| compound | symmetry | method | cohesive energy [eV/atom] |
|---|---|---|---|
| Zr3Ti2Rh | P4/mmm | ML-r²SCAN | 5.58 |
| cubic Al8 Co4 Zr3 | #225 | ML-r²SCAN | 4.92 |
| orthorhombic Ga1 La1 | #63 | ML-r2SCAN+rVV10 | 4.33 |
| cubic As1 Se3 Sn4 | #221 | ML-r2SCAN+rVV10 | 3.43 |
| tetragonal Co2 Mg1 Si1 | #123 | ML-r²SCAN | 4.20 |
| La5Ti3Cr3Te4As4 | P-62m | ML-r²SCAN | 4.60 |
| hexagonal Mg4 Ni3 Zn1 | #194 | ML-r²SCAN | 2.88 |
| triclinic H6 N3 O4 S1 V1 | #2 | ML-r2SCAN+rVV10 | 4.22 |
| trigonal N4 S3 W1 | #156 | ML-r²SCAN | 4.63 |
| trigonal Al1 In3 Mg2 O9 | #164 | ML-r²SCAN | 4.66 |
| orthorhombic ordered Cs<sub>0.75</sub>Rb<sub>0.25</sub>Cl | #65 | ML-r2SCAN+rVV10 | 3.35 |
| rhombohedral K1 S8 Zr4 | #166 | ML-r2SCAN+rVV10 | 5.58 |
| ZrV6W | Amm2 | ML-r²SCAN | 5.15 |
| triclinic Li1 Rb1 Te3 | #2 | ML-r²SCAN | 2.61 |
| cubic Ag1 Cu1 Pt2 | #204 | ML-r²SCAN | 4.62 |
| tetragonal C1 Nb1 W3 | #115 | ML-r²SCAN | 7.67 |
| monoclinic As2 Au3 La2 Rh4 Te6 | #4 | ML-r²SCAN | 4.22 |
| hexagonal B4 Ce3 Co11 | #191 | ML-r²SCAN | 5.18 |
| Pd3C2 | Pnma | ML-r²SCAN | 5.27 |
| tetragonal Cd1 Na2 Se4 Sn1 | #82 | ML-r²SCAN | 2.94 |
| trigonal Mn1 O6 Pt1 Rh1 | #163 | ML-r²SCAN | 4.50 |
| triclinic Ba4 Cr1 F5 Nb1 O7 | #2 | ML-r²SCAN | 5.68 |
| tetragonal Ge1 Hf2 O8 Pt1 | #82 | ML-r²SCAN | 6.25 |
| CrNiAl12 | Amm2 | ML-r²SCAN | 3.76 |
| orthorhombic Ge2 Zn2 Zr1 | #63 | ML-r2SCAN+rVV10 | 3.81 |
| RbGaSe3 | C2/m | ML-r2SCAN+rVV10 | 3.23 |
| rhombohedral Cr1 Mg1 O6 Ru1 Sr1 | #166 | ML-r²SCAN | 5.31 |
| monoclinic O6 Se1 Ti2 Tl6 | #14 | ML-r2SCAN+rVV10 | 4.65 |
| orthorhombic O7 Se1 Te2 | #31 | ML-r²SCAN | 3.59 |
| HO(CrO4) | C2/c | ML-r²SCAN | 4.12 |
| tetragonal Be1 Si2 Y2 | #127 | ML-r²SCAN | 4.90 |
| tetragonal Ge1 Ni6 S2 | #107 | ML-r²SCAN | 4.50 |